# Values estimated by a neural network for possibly hypothetical materials (not first-principles results)

| crystal | symmetry | system | method | remark | result |
|---|---|---|---|---|---|
| tetragonal WBa13N7 | P-4m2 | - | ML-r2SCAN | - | room-temperature resistivity 72 μΩ·cm |
| Ti5Si3 (10-10) on top of NbBO4 (110) | - | - | ML-r²SCAN+rVV10 with HSE06 band edges | this method failed a lab check | n-SBH 0.48 eV |
| orthorhombic Hf3Si2C | Cmmm | - | ML-r²SCAN, quasi-harmonic to first order | - | α_V/3 at room temperature (r2SCAN) 7.0 ppm/°C |
| SrAg5 (11-21) grown on Xe (111) | - | - | ML-r²SCAN+rVV10 | this method failed a lab check | work of separation 0.21 J/m2 |
| CdxMg1−xSe (x = 0.8125)/AlxGa1−xSb (x = 0.25) interface, (001) orientation, at the in-plane lattice constant of In0.125Al0.875Sb | - | - | ML-HSE06+SOC | this method failed a lab check | band offset CBM(Al0.25Ga0.75Sb) − CBM(Cd0.8125Mg0.1875Se) 0.59 eV |
| NaTa6Ga2C5 | P3m1 | Ga and Ta on each other's sites, charge: 0 | ML-r2SCAN | - | energy required to interchange two atoms on nearby lattice sites 3.68 eV |
| amorphous Ge41Hf32Al27 oxide | - | - | ML-r2SCAN | a learned potential made the glass | static relative permittivity ε_r 11.0 |
| CsCaMgFeSi4O12 | C2 | - | ML-r²SCAN+U | without LO-TO splitting | maximum zone-center phonon frequency (no LO-TO splitting) 1087 cm-1 |
| P-3m1 Sb2Te(0001) on Pmc21 AlInN2(100) [wurtzite (11-20)] | - | - | ML-r²SCAN+rVV10 with HSE06 band edges | this method failed a lab check | n-SBH 0.87 eV |
| Ga2TaSbO8 | Cmmm | - | ML-r2SCAN | - | ΔH_f -2.21 eV/atom |
| cubic scandium monophosphide(110) surface | F-43m | from the bulk band edges | ML-r2SCAN | - | ionization energy 5.40 eV |
| orthorhombic FeMn3Ge3 | Pmma | - | ML-r²SCAN+rVV10 | - | shear modulus of elasticity 71 GPa |
| Ga2AsP (001) covered by ScSb | - | - | ML-r²SCAN with HSE06 band edges | this method failed a lab check | n-SBH 0.96 eV |
| AlxGa1−xAs (x = 0.25)/GaAs interface, (110) orientation, at the in-plane lattice constant of GaAs0.25P0.75 | - | - | ML-HSE06+SOC | this method failed a lab check | band offset VBM(Al0.25Ga0.75As) − VBM(GaAs) -0.14 eV |
| HfTeO4 | Pca21 | - | ML-r2SCAN | - | estimated band gap 3.40 eV |
| amorphous Hf41Mo32Y27 oxide | - | - | ML-r²SCAN with HSE06's shift | a learned potential made the glass; this method failed a lab check | estimated Tauc band gap 4.04 eV |
| amorphous ZrO2 with an Ag3Zr overlayer | - | - | ML-r2SCAN | a learned potential made the glass | ideal work of separation with unrelaxed surfaces 1.70 J/m2 |
| ML ZrS2 in contact with TiTe2 | - | - | ML-r²SCAN+rVV10 with HSE06 band edges | this method failed a lab check | n-SBH 0.28 eV |
| monoclinic RuErCa2O6 | P21/c | temp. 300 K | ML-r2SCAN | - | lattice thermal conductivity κ_l in the absence of isotopic disorder 4.0 W/(m·K) |
| NdS (100) grown on body-centered cubic W (110), fit 3 | - | - | ML-r²SCAN+rVV10 | this method failed a lab check | work of separation 2.08 J/m2 |
| PbTe (100) grown on YF3 (010) | - | - | ML-r²SCAN+rVV10 | this method failed a lab check | work of separation 0.30 J/m2 |
| monoclinic HgCd4ZnSe2S4 | C2/c | - | ML-r²SCAN and r²SCAN+rVV10 | - | low-frequency dielectric constant 11.2 |
| monoclinic NbK6Fr2I2Br8F2 | P2 | - | ML-r²SCAN+rVV10 | - | estimated band gap 1.04 eV |
| Ho (10-10) on top of Cu3NbSe4 (100) | - | - | ML-r²SCAN+rVV10 with HSE06 band edges | this method failed a lab check; 4f levels left out | n-SBH 0.72 eV |
| Mo3B2 (100) on top of Y3Al5O12 (100), fit 2 | - | - | ML-r²SCAN+rVV10 with HSE06 band edges | this method failed a lab check | n-SBH 1.77 eV |
| Cd3BeS4 | Pmn21 | - | ML-HSE06 | - | ΔH_f -0.85 eV/atom |
| Nb3Al2B4C3 | Imm2 | - | ML-r2SCAN | - | ω_p 4.10 eV |
| trigonal V4Ge2CN | P-3m1 | neutral vacancy on the N sublattice (v_N), N-rich chemical potentials | ML-r2SCAN | - | energy of formation 2.56 eV |
| orthorhombic Zn5LiF12 | Cmmm | - | ML-HSE06 | - | estimated band gap 0.00 eV |
| cubic SnPdTh | F-43m | temperature: 300 | ML-r2SCAN | - | κ_L (avg., isotopically pure, 300 K, r2SCAN-BTE) 5.6 W/(m·K) |
| monoclinic KRbSiO3 | C2/m | - | ML-r2SCAN | - | K_0 42.5 GPa |
| monoclinic Zr6As2O | C2/m | - | ML-PBEsol | - | K_0 145 GPa |